orthorhombic LaRuAl<sub>3</sub> (Imma) was studied in ML-r²SCAN, where its reflectivity for light of wavelength 450 nm equals 48.7 %.

rhombohedral Co<sub>5</sub>Ag<sub>3</sub>Pd (R-3m) was studied in ML-r²SCAN, where its reflectivity for light of wavelength 450 nm equals 59.1 %.